# Output of a DFT surrogate for real and hypothetical materials

[ML-r2SCAN shifted to the HSE06 gap with spin–orbit coupling] BiTl2Se4I (space group Pnma): ideal solar cell efficiency for a 0.5 μm thick absorber with direct absorption only = 29.1 %
[ML-r2SCAN+rVV10 shifted to the HSE06 gap] Cs2PbIBrCl2 (space group I4mm): ideal solar cell efficiency for a 0.5 μm thick absorber with direct absorption only = 4.2 %
[ML-r2SCAN+rVV10 shifted to the HSE06 gap] C4H6N6O (space group Cc): ideal solar cell efficiency for a 0.5 μm thick absorber with direct absorption only = 0.0 %
[ML-r2SCAN+rVV10 shifted to the HSE06 gap] Fr3Rb3NpCrBr6Cl6 (space group P-1): ideal solar cell efficiency for a 0.5 μm thick absorber with direct absorption only = 1.5 %
[ML-r2SCAN shifted to the HSE06 gap] CsFrBeH4 (space group Cmcm): ideal solar cell efficiency for a 0.5 μm thick absorber with direct absorption only = 0.0 %
[ML-r2SCAN+rVV10 shifted to the HSE06 gap] RbSrYBr6 (space group P-31c): ideal solar cell efficiency for a 0.5 μm thick absorber with direct absorption only = 0.0 %
[ML-r2SCAN+rVV10 shifted to the HSE06 gap] aluminium bromide (space group P2_1/c): ideal solar cell efficiency for a 0.5 μm thick absorber with direct absorption only = 0.0 %
[ML-r2SCAN+rVV10 shifted to the HSE06 gap] Bi4Te5Se (space group R-3m): ideal solar cell efficiency for a 0.5 μm thick absorber with direct absorption only = 17.6 %
[ML-r2SCAN shifted to the HSE06 gap] K3AuSn4 (space group Pmmn): ideal solar cell efficiency for a 0.5 μm thick absorber with direct absorption only = 22.2 %
[ML-r2SCAN shifted to the HSE06 gap] Ca5Si2P6 (space group Pbam): ideal solar cell efficiency for a 0.5 μm thick absorber with direct absorption only = 16.1 %
[ML-r2SCAN+rVV10 shifted to the HSE06 gap] Rb2YNpSe4 (space group Pm-3m): ideal solar cell efficiency for a 0.5 μm thick absorber with direct absorption only = 28.0 %
[ML-r2SCAN shifted to the HSE06 gap] FrK2PdF5 (space group P4/mbm): ideal solar cell efficiency for a 0.5 μm thick absorber with direct absorption only = 0.1 %